Estimated by a model fitted to DFT

According to ML-predicted r2SCAN+rVV10, I4/mmm TiGa3(001) on Fm-3m RbI(100) (remark: this method failed a lab check: work of separation) has a work per unit area to separate the interface into two free surfaces of 0.48 J/m2.